Machine-learning estimates, not calculations

estimated HSE06 run on wurtzite GaN, B_Ga-W_Ga complex (remark: shallow levels aren't counted) finished: ε(+2/+1) measured down from the conduction band edge = 1.28 eV